| compound | theory | remark | interface separation energy [J/m2] |
|---|---|---|---|
| Hf(0001) on W-ended WC(0001) (tungsten carbide structure) | ML-r2SCAN+rVV10 | this method failed a lab check | 4.78 |